# Predictions of a model fitted to DFT for possibly hypothetical materials

According to ML-r2SCAN+rVV10, the (110) surface of BiCuTiO4 [Cc] has an ionization energy of 4.7 eV. According to ML-DFT (r2SCAN), CoBi₂Ge₆ [P6̄2m, #189] has a G of 25 GPa. According to ML-r2SCAN with HSE06's shift, amorphous Bi62Te38 (remark: a learned potential made the glass; this method failed a lab check) has an estimated optical band gap (Tauc) of 0.6 eV. At the ML model of a learned potential level, amorphous Si34Al31Y19Ta16 oxide shows a mass density ρ_m of 4.0 g/cm³. At the ML-r2SCAN+rVV10 level, monolayer WSi₂N₄ on a ruthenium dioxide (110) electrode shows an ideal work of separation (unrelaxed) of 0.4 J m⁻². According to ML-DFT (r2SCAN), NiTi on amorphous HfO2 with 2 O/nm² between them (remark: a learned potential made the glass) has a work of separation W_sep without relaxation of 3.7 J m⁻². At the ML-DFT (r2SCAN) level, Cs₄PoO₄ [P1̄, #2] shows an effective mass of electrons of 4 m_e. At the ML-hybrid DFT (HSE06) level, GaClF₂ [I4₁/amd, #141] shows an estimated band gap of 5.3 eV. According to ML-DFT (r2SCAN), the In₁₄Co₂₁Ni₆S₅O₁₄ (103) surface [I4/mmm, #139] has a work function Φ of 4.4 eV. At the ML-r2SCAN+rVV10 level, cobalt(0001) on B-terminated ditungsten boride (001) (remark: this method failed a lab check) shows a reversible work per unit area to separate the interface into two free surfaces of 4.6 J m⁻². According to ML-r2SCAN with HSE06 band edges, TiPdGe/germanium(111) (remark: this method failed a lab check) has an n-SBH of 0.6 eV. According to ML-hybrid DFT (HSE06), CsZnGeTaN₄ [I4̄, #82] has an estimated band gap of 3.5 eV.